Estimates for ideal, clean interfaces

{"formula": "I4/mmm Ba2SnO4(001) on a R-3 Ba2BiSbO6(01-12) substrate", "xc": "ML-predicted r²SCAN+rVV10", "work of separation [J/m^2]": 0.84}
{"formula": "Fm-3m ZrB12(111) on a Fm-3m LaMg3(111) substrate", "xc": "ML-predicted r²SCAN+rVV10", "work of separation [J/m^2]": 4.23}
{"formula": "R-3m Sb(0001) on a Pm-3m PdCu3(100) substrate", "xc": "ML-predicted r²SCAN+rVV10", "work of separation [J/m^2]": 1.66}
{"formula": "Cmcm CrB(010) on a Fm-3m Al(110) substrate", "xc": "ML-predicted r²SCAN+rVV10", "work of separation [J/m^2]": 4.07}
{"formula": "Fm-3m Ir(111) on a Fd-3m Si(100) substrate", "xc": "ML-predicted r²SCAN+rVV10", "remark": "this method failed a lab check: work of separation", "work of separation [J/m^2]": 3.95}
{"formula": "P63/mmc Lu(0001) on Pm-3m LaB6(111)", "xc": "ML-predicted r²SCAN+rVV10", "work of separation [J/m^2]": 2.7}
{"formula": "P-42_1c Pd4Se(110) on an I4/m Nb5Te4(110) substrate", "xc": "ML-predicted r²SCAN+rVV10", "work of separation [J/m^2]": 2.28}
{"formula": "I4/mcm Zr2Ni(110) on a Pm-3m HoTl(111) substrate", "xc": "ML-predicted r²SCAN+rVV10", "work of separation [J/m^2]": 3.12}
{"formula": "Cmcm ScSi(111) on I41/amd Mo2N(001)", "xc": "ML-predicted r²SCAN+rVV10", "work of separation [J/m^2]": 3}
{"formula": "Au(001) coating on B-terminated aluminium diboride-type MgB2(0001)", "xc": "ML-predicted r²SCAN+rVV10", "remark": "this method has passed no lab check, and failed one on pairs that react", "work of separation [J/m^2]": 2.88}
{"formula": "R-3m PtCoO2(0001) on a R-3 YI3(0001) substrate", "xc": "ML-predicted r²SCAN+rVV10", "remark": "this method failed a lab check: work of separation", "work of separation [J/m^2]": 1.27}
{"formula": "Cu(111) coating on FeSi-type CoSi(001)", "xc": "ML-predicted r²SCAN+rVV10", "remark": "this method has passed no lab check, and failed one on pairs that react", "work of separation [J/m^2]": 3.27}
{"formula": "R-3c RhF3(01-12) on a R-3 ZnSnF6(01-12) substrate", "xc": "ML-predicted r²SCAN+rVV10", "work of separation [J/m^2]": 1.63}
{"formula": "F-43m BeS(110) on a Fd-3m CoCr2O4(110) substrate", "xc": "ML-predicted r²SCAN+rVV10", "work of separation [J/m^2]": 1.62}
{"formula": "Cmcm ZrSi(111) on a P6_3/mmc WSe2(0001) substrate", "xc": "ML-predicted r²SCAN+rVV10", "remark": "this method failed a lab check: work of separation", "work of separation [J/m^2]": 0.47}
{"formula": "Fd-3m Ca2Ta2O7(110) on a Pnma SrSnO3(001) substrate", "xc": "ML-predicted r²SCAN+rVV10", "work of separation [J/m^2]": 1.15}
{"formula": "P63/mmc CuS(0001) on Fm-3m LiBr(100)", "xc": "ML-predicted r²SCAN+rVV10", "remark": "this method failed a lab check: work of separation", "work of separation [J/m^2]": 0.4}
{"formula": "Fm-3m TbAs(100) on a P6_3cm GdInO3(10-10) substrate", "xc": "ML-predicted r²SCAN+rVV10", "remark": "this method failed a lab check: work of separation", "work of separation [J/m^2]": 1.05}
{"formula": "Fm-3m Co2FeAl(111) on Pnma MoGe2(101)", "xc": "ML-predicted r²SCAN+rVV10", "work of separation [J/m^2]": 3.85}
{"formula": "P6_3/mmc Al5C3N(0001) on a P4/nmm LaOF(001) substrate", "xc": "ML-predicted r²SCAN+rVV10", "work of separation [J/m^2]": 1.15}
{"formula": "P4/mmm FeNi(001) on P213 FeSi(110)", "xc": "ML-predicted r²SCAN+rVV10", "remark": "this method failed a lab check: work of separation", "work of separation [J/m^2]": 4.2}
{"formula": "R-3c LaCuO3(01-12) on a F-43m BeSe(110) substrate", "xc": "ML-predicted r²SCAN+rVV10", "remark": "this method failed a lab check: work of separation", "work of separation [J/m^2]": 1.79}
{"formula": "Pnma HfSi(001) on C2/m TiO(001)", "xc": "ML-predicted r²SCAN+rVV10", "work of separation [J/m^2]": 2.3}
{"formula": "Fm-3m Mg2Sn(110) on a Pnma LaYO3(001) substrate", "xc": "ML-predicted r²SCAN+rVV10", "work of separation [J/m^2]": 1.42}